Task: estimate the ML-r2SCAN+D3 result for melt-quenched amorphous Ge₀.₄₁Se₀.₅₉ (remark: a learned potential made the glass).
Answer: formation energy -0.17 eV per atom

Task: estimate the ML-r2SCAN+rVV10 result for a film of B(112̄0) on Th(100) (remark: this method failed a lab check).
Answer: W_sep 3.39 J/m2

Q: What does ML-r2SCAN+rVV10 with HSE06 band edges give for NiF₂(100) deposited on LaOF(100)?
A: The band offset VBM(NiF₂) − VBM(LaOF) is -1.53 eV.

Q: What does ML-r2SCAN with HSE06 band edges give for IrGa on top of InGaP₂(110) (remark: this method failed a lab check)?
A: The ΦBn is 0.82 eV.